Surrogate-model predictions

According to estimated r2SCAN+rVV10, a film of hexagonal HfB₂(101̄1) on cubic AuZn(110) has an interface separation energy of 2.78 J m-2. According to estimated r2SCAN+rVV10, a film of delafossite PtCoO₂(0001) on orthorhombic Bi₂O₂S(110) (remark: this method failed a lab check: work of separation) has an interface separation energy of 2.4 J m-2. According to estimated r2SCAN+rVV10, a film of face-centered cubic Pt(111) on trigonal Co₂AlSi₂(112̄0) has an interface separation energy of 3.98 J m-2. According to estimated r2SCAN+rVV10, the Ta₃N₅(011)/Ti(0001) interface (remark: this method failed its lab check) has a work of interfacial separation per unit area of 3.67 J m-2. According to estimated r2SCAN+rVV10, Fm-3m Ca(100) on I-42d AgAlTe2(103) (remark: this method failed a lab check: work of separation) has an interface separation energy of 1.73 J m-2. According to estimated r2SCAN+rVV10, a film of tetragonal Ta₂Si(112) on γ-Ni(111) has an interface separation energy of 4.7 J m-2. At the estimated r2SCAN+rVV10 level, a film of tetragonal TaP(103) on bcc Cr(110) shows an interface separation energy of 3.64 J m-2. According to estimated r2SCAN+rVV10, P63mc KSnAs(10-10) on I4/mmm Ba2ZnN2(001) has an interface separation energy of 1 J m-2.